Neural-network predictions

ML-r²SCAN with HSE06 band edges gives Fe vacancy in CsFe(CN)3 in Fm-3m (in the growth that favours it most) (remark: further charges may be stable) a formation energy with the Fermi level at midgap of 4.09 eV.

ML-r²SCAN gives a crystalline HfMoC₂ gate electrode on amorphous hafnium oxide, with 2 O/nm² at the interface (remark: a learned potential made the glass) an unrelaxed work of adhesion of 3.74 J m⁻².

ML-r²SCAN+rVV10 predicts that NdPrTe2 in R-3m (remark: 4f levels left out) has a predicted E_gap of 0.00 eV.

ML-r²SCAN predicts that the rhombohedral Nb₂FeCo₃ (101̄7) surface in R3̄m has a work function φ of 4.17 eV.

ML-r²SCAN gives trigonal CaZn₂N₂ in P3̄m1 an ion-clamped dielectric constant (r²SCAN) of 7.00.

ML-r²SCAN+U gives monoclinic K₂MnP₂O₆ in P2₁ a predicted E_gap of 4.23 eV.

ML-r²SCAN with HSE06 band edges gives Mg at the Al position in tetragonal AgCd₂AlS₄ in I4̄2m (remark: further charges may be stable) an E(0/-) - E_VBM of 0.49 eV.

ML-r²SCAN with HSE06 band edges predicts that Zn at the In position in tetragonal Ca₂Dy₂InO₅F₃ in P4/nmm (in the growth that favours it most) (remark: further charges may be stable) has a formation energy with the Fermi level at midgap of 0.07 eV.